Predictions of a model fitted to DFT for real and hypothetical materials.

compound; method; remark; work of separation W_sep [J/m²]
TiO2(112) [I4_1/amd] with a cubic SrO(100) overlayer; ML-r2SCAN+rVV10; this method failed a lab check; 0.49
monoclinic HfSe3(001) with a cubic HfN(100) overlayer; ML-r2SCAN+rVV10; this method failed a lab check; 1.79
orthorhombic BaSiO3(001) with a hexagonal Be(0001) overlayer; ML-r2SCAN+rVV10; this method failed a lab check; 0.80
I4/mcm Mo2B(101) on Fm-3m Al(111); ML-r2SCAN+rVV10; this method failed a lab check; 3.95